Estimated by a model fitted to DFT

1. polar orthorhombic HfO2, silver substituting for hafnium next to magnesium at a hafnium site: ML-estimated HSE06 (remark: shallow levels aren't counted) -3/-4 ionization level above the VBM 2.23 eV